Output of a DFT surrogate for materials that may not exist:

GaRh<sub>6</sub>Mn (201) [P4/mmm, tetragonal] / ML-DFT (r2SCAN) / E<sub>surf</sub> 2.1 J m⁻²
silicon tetrabromide (SiBr<sub>4</sub>) [Pbcn, orthorhombic], (130) surface / ML-r2SCAN+rVV10 / E<sub>surf</sub> 0.1 J m⁻²